A fitted model's guesses for possibly hypothetical materials (not first-principles results).

[ML-r2SCAN+rVV10] Nb(100)–1L-GaTe interface: work of separation without relaxation = 4.17 J/m²
[ML-r2SCAN+rVV10] Fe(110)–1L-SnSe interface: work of separation without relaxation = 3.10 J/m²
[ML-r2SCAN+rVV10] As(0001)–1L-GaTe interface: work of separation without relaxation = 0.21 J/m²
[ML-r2SCAN+rVV10] monolayer WS2 on VN(100): work of separation without relaxation = 0.57 J/m²